Approximate values from a learned model for possibly hypothetical materials (not calculations)

We ran ML-DFT (r2SCAN) on SrRh₄Ge₂ in No. 136 and found that its incompressibility is 158 GPa.
We ran ML-DFT (r2SCAN) on Ag with Ga in solid solution (800 K) and found that its ΔG_seg (bulk → GB) is -0.19 eV.